Output of a DFT surrogate for real and hypothetical materials (not calculations)

Ag(111) (Fm-3m) on a CrBr3(0001) (R-3) substrate by ML-r2SCAN+rVV10 with HSE06 band edges (remark: this method failed a lab check) => hole barrier 2.24 eV
Pbcn W2C(010) on P-3m1 Hf2N2S(0001) by ML-r2SCAN+rVV10 with HSE06 band edges (remark: this method failed a lab check) => hole barrier 1.55 eV
Pm-3m Ni3Ge(111) on P63/mmc InGaO3(0001) by ML-r2SCAN+rVV10 with HSE06 band edges (remark: this method failed a lab check) => hole barrier 3.00 eV
Cu(110) (Fm-3m) on a CuFeO2(01-12) (R-3m) substrate by ML-r2SCAN+rVV10 with HSE06 band edges (remark: this method failed a lab check) => hole barrier 1.02 eV
Cmce CoGe2(110) on Pmc21 AlInN2(010) [wurtzite (10-10)] by ML-r2SCAN+rVV10 with HSE06 band edges (remark: this method failed a lab check) => hole barrier 1.85 eV
NbN(10-10) (P-6m2) on a Rb2S5(001) (P2_12_12_1) substrate by ML-r2SCAN+rVV10 with HSE06 band edges (remark: this method failed a lab check) => hole barrier 0.82 eV
Mo(100) (Im-3m) on an In2Ge2O7(111) (C2/m) substrate by ML-r2SCAN+rVV10 with HSE06 band edges (remark: this method failed a lab check) => hole barrier 3.97 eV
ZrRu(100) (Pm-3m) on a BaHfN2(001) (P4/nmm) substrate by ML-r2SCAN+rVV10 with HSE06 band edges (remark: this method failed a lab check) => hole barrier 1.83 eV
Pt3Ge2(100) (Pnma) on a MgO(100) (Fm-3m) substrate by ML-r2SCAN+rVV10 with HSE06 band edges (remark: this method failed a lab check) => hole barrier 3.09 eV
Nb2Se3(10-1) (P2_1/m) on a Ho2O2Se(0001) (P-3m1) substrate by ML-r2SCAN+rVV10 with HSE06 band edges (remark: this method failed a lab check; 4f levels left out) => hole barrier 1.05 eV
Imm2 Cu2SnTe3(010) on I4mm Pb2ZrTiO6(100) [perovskite (110)] by ML-r2SCAN+rVV10 with HSE06 band edges (remark: this method failed a lab check) => hole barrier 2.30 eV
ScPt3(110) (Pm-3m) on an InAs(110) (F-43m) substrate by ML-r2SCAN+rVV10 with HSE06 band edges (remark: this method failed a lab check) => hole barrier 0.55 eV
I4/mmm In(101) on C2/c Y2SiO5(11-1) by ML-r2SCAN+rVV10 with HSE06 band edges (remark: this method failed a lab check) => hole barrier 4.24 eV
RuB2(001) (Pmmn) on a CdTe(110) (F-43m) substrate by ML-r2SCAN+rVV10 with HSE06 band edges (remark: this method failed a lab check) => hole barrier 1.02 eV
TiAlN2(001) (P4/mmm) [rock salt (100)] on a CaS(100) (Fm-3m) substrate by ML-r2SCAN+rVV10 with HSE06 band edges (remark: this method failed a lab check) => hole barrier 3.29 eV
I41md TaP(101) on Pbcn AlTaO4(010) by ML-r2SCAN+rVV10 with HSE06 band edges (remark: this method failed a lab check) => hole barrier 3.99 eV